formula, functional, remark, result
2L-VSe₃, ML-r2SCAN+rVV10, this method failed a lab check, work of separation 0.369 J/m^2
HfNi2Si2 on Ga2AsSb(001), ML-r2SCAN with HSE06 band edges, this method failed a lab check, Schottky barrier Φn 0.19 eV